## Ca5OSe4 (I4)
ML-r2SCAN+rVV10 and r2SCAN results
maximum shear piezoelectric charge constant: 5.6 pC/N

## ZrZnBa3TeO9 (P6_3mc)
ML-DFT (r2SCAN) results
maximum shear piezoelectric charge constant: 7.0 pC/N

## HfMo2S2O6 (F222)
ML-DFT (r2SCAN) results
maximum shear piezoelectric charge constant: 5.1 pC/N

## La13Bi3O24 (C2)
ML-r2SCAN and HSE06 results
maximum shear piezoelectric charge constant: 22.1 pC/N

## GaZnGeAs3 (Cm)
ML-r2SCAN+rVV10 and r2SCAN results
maximum shear piezoelectric charge constant: 3.9 pC/N

## Gd3Sc13O24 (C2)
ML-r2SCAN and HSE06 results
maximum shear piezoelectric charge constant: 0.55 pC/N

## Cu3Er2Na2O7 (Pca2_1)
ML-r2SCAN and HSE06 results
maximum shear piezoelectric charge constant: 2.24 pC/N

## SrAlF5 (Pca21)
ML-DFT (r2SCAN) results
maximum shear piezoelectric charge constant: 12.3 pC/N

## Ba3SrNi4F16 (Cm)
ML-DFT (r2SCAN) results
maximum shear piezoelectric charge constant: 15.3 pC/N

## Na3Sc2TiS6 (P63)
ML-r2SCAN+rVV10 and r2SCAN results
maximum shear piezoelectric charge constant: 7.4 pC/N

## HfLi2Fr2Te4 (C222)
ML-DFT (r2SCAN) results
maximum shear piezoelectric charge constant: 6.9 pC/N

## Zr2Zn9Sb6Se19O3 (P21)
ML-r2SCAN+rVV10 and r2SCAN results
maximum shear piezoelectric charge constant: 9.3 pC/N